Estimates, from a fitted model

The material of interest, AgInTe1.84O0.16, has an ML-estimated thermal conductivity of 0.0142 W/(cm K).